Estimated by a model fitted to DFT

{"compound": "cubic LiZn (111) on top of cubic TaN (100)", "method": "ML-estimated r2SCAN+rVV10", "work of separation [J/m²]": 1.49}
{"compound": "cubic HfW2 (100) on top of orthorhombic Sr3As4 (110)", "method": "ML-estimated r2SCAN+rVV10", "remark": "this method failed a lab check: work of separation", "work of separation [J/m²]": 2.94}